Estimates, from a fitted model

# ML-estimated band-gap energy [electron volts]; ML-estimated shear modulus [GPa]; ML-estimated elastic modulus E [GPa]; ML-estimated θ_D [K]
V<sub>1.9</sub>Tb<sub>0.1</sub>O<sub>3</sub> | 0.40 80 208 589
Sr4Si3Ag6Mo6O31 | 2.95 26.4 71 306
Ca<sub>2</sub>MgGe<sub>1.98</sub>Si<sub>0.02</sub>O<sub>7</sub> | 5.51 24.1 65 376
Mg<sub>6</sub>Co(CN<sub>2</sub>)<sub>2</sub>N<sub>3</sub> | 3.03 45.1 116 542
TlNb<sub>3</sub>(SO<sub>6</sub>)<sub>2</sub> | 3.15 31.2 79 327
Hf<sub>2</sub>GeO<sub>6</sub> | 5.56 104 272 516
Fe<sub>0.6</sub>Al<sub>1.4</sub>O<sub>3</sub> | 2.79 109 288 788
Ta<sub>4</sub>S<sub>9</sub>I<sub>4</sub>O | 1.10 15.3 39.2 165
Mg<sub>0.2</sub>Cr<sub>2</sub>Hg<sub>0.8</sub>Se<sub>4</sub> | 0.78 25.7 67 209
Bi1.67Sb0.33YO4Cl | 2.28 37.7 95 299
KB<sub>15</sub> | 0.58 142 335 1111
Cr0.97Mo0.03I3 | 0.89 11.3 28.8 145
barium lutetium tantalate (Ba<sub>2</sub>LuTaO<sub>6</sub>) | 4.54 92 227 422
Al<sub>0.08</sub>Ga<sub>1.92</sub>O<sub>3</sub> | 5.04 82 223 564
CuPt<sub>3</sub>O<sub>6</sub> | 0.83 56 150 315
LiBi<sub>2</sub>PS<sub>5</sub> | 1.56 17.2 42.3 207